Neural-network predictions for materials that may not exist (not calculations)

Q: What does ML-HSE give for antisite selenium on the beryllium sublattice in HgBe₃Se₄ (#31) (remark: further charges may be stable)?
A: The (0/+1) CTL above the VBM is 0.66 eV.

Task: estimate the ML-r2SCAN+rVV10 on a learned potential's paths result for Teᵢ diffusion in KNdTe₂ (#194) (path: the easiest).
Answer: migration barrier 0.32 eV